Values estimated by a neural network for possibly hypothetical materials.

Calculations on the (101) surface plane of tetragonal Sc3CoSn2 (No. 123) with ML-r2SCAN yield a surface energy of 1.25 J m⁻². With ML-r2SCAN, we obtain for the (10-10) surface of V6C2O (P-31m) a surface energy of 2.96 J m⁻². Calculations on the (2-11) surface of Al2Ge5O13 (P1) with ML-r2SCAN yield a surface energy of 1.23 J m⁻². With ML-r2SCAN, we obtain for the (010) surface plane of orthorhombic La4Hf9Mg2Zr6 (No. 44) a surface energy of 1.20 J m⁻². Calculations on the (100) surface plane of monoclinic Pb2MnTeO6 (No. 7) with ML-r2SCAN yield a surface energy of 0.59 J m⁻². Calculations on the (11-20) surface plane of rhombohedral Co3B (No. 167) with ML-r2SCAN yield a surface energy of 2.46 J m⁻². With ML-r2SCAN+D4, we obtain for the (11-20) surface plane of hexagonal Y3MnGaS7 (No. 173) a surface energy of 0.89 J m⁻². Calculations on the (01-12) surface plane of rhombohedral RhCu6 (No. 166) with ML-r2SCAN yield a surface energy of 1.77 J m⁻². With ML-r2SCAN, we obtain for the (110) surface plane of tetragonal TeHf2Sb (No. 82) a surface energy of 0.65 J m⁻². Calculations on the (013) surface plane of monoclinic Li2Mn2H3Pt9Rh2 (No. 6) with ML-r2SCAN yield a surface energy of 1.56 J m⁻². Calculations on the (001) surface plane of orthorhombic Rb5TbO4 (No. 59) with ML-r2SCAN+rVV10 yield a surface energy of 0.34 J m⁻². With ML-r2SCAN, we obtain for the (100) surface of CeMg (Pm-3m) a surface energy of 0.99 J m⁻². With ML-r2SCAN, we obtain for the (0001) surface plane of trigonal TiGe2O6 (No. 162) a surface energy of 1.12 J m⁻². With ML-r2SCAN, we obtain for the (110) surface plane of tetragonal AgCrS2 (No. 80) a surface energy of 0.60 J m⁻². With ML-r2SCAN, we obtain for the (11-24) surface of SrCuGe (P63/mmc) a surface energy of 0.85 J m⁻². Calculations on the (121) surface plane of orthorhombic SrIn2Se4 (No. 70) with ML-r2SCAN+rVV10 yield a surface energy of 0.52 J m⁻². With ML-r2SCAN+rVV10, we obtain for the (110) surface of Mg2HfSe4 (P4122) a surface energy of 0.62 J m⁻². With ML-r2SCAN+rVV10, we obtain for the (110) surface plane of tetragonal Er2InTe (No. 123) a surface energy of 0.76 J m⁻². With ML-r2SCAN, we obtain for the (11-20) surface plane of hexagonal Sc2Si (No. 189) a surface energy of 1.39 J m⁻². With ML-r2SCAN, we obtain for the (10-10) surface plane of trigonal LiZn5Co2Au3 (No. 147) a surface energy of 0.99 J m⁻². Calculations on the (01-11) surface of Bi4Ga2Se9 (P-3c1) with ML-r2SCAN+rVV10 yield a surface energy of 0.31 J m⁻². With ML-r2SCAN, we obtain for the (31-1) surface plane of monoclinic BaLa2Ir2O12Te (No. 12) a surface energy of 0.67 J m⁻². Calculations on the (201) surface plane of orthorhombic TlNiCl3 (No. 33) with ML-r2SCAN+rVV10 yield a surface energy of 0.33 J m⁻². With ML-r2SCAN+rVV10, we obtain for the (11-20) surface plane of rhombohedral Sr2AlSi (No. 160) a surface energy of 0.73 J m⁻². With ML-r2SCAN+rVV10, we obtain for the (102) surface plane of tetragonal KCu2Se2 (No. 139) a surface energy of 0.43 J m⁻². With ML-r2SCAN, we obtain for the (010) surface plane of orthorhombic Cs2Zn3S4 (No. 72) a surface energy of 0.30 J m⁻². Calculations on the (102) surface plane of monoclinic GaSe2 (No. 14) with ML-r2SCAN+rVV10 yield a surface energy of 0.28 J m⁻². Calculations on the (12-1) surface plane of monoclinic Fr3Ga6SbS13 (No. 6) with ML-r2SCAN+rVV10 yield a surface energy of 0.41 J m⁻². With ML-r2SCAN, we obtain for the (113) surface of Zr2Pd3 (Fmmm) a surface energy of 1.68 J m⁻². With ML-r2SCAN, we obtain for the (001) surface plane of triclinic SrCaSc4S8 (No. 2) a surface energy of 0.62 J m⁻². With ML-r2SCAN+rVV10, we obtain for the (001) surface plane of tetragonal Cs2TcI5Cl (No. 107) a surface energy of 0.17 J m⁻². With ML-r2SCAN, we obtain for the (0001) surface plane of hexagonal BaRh2Ga9 (No. 191) a surface energy of 0.98 J m⁻².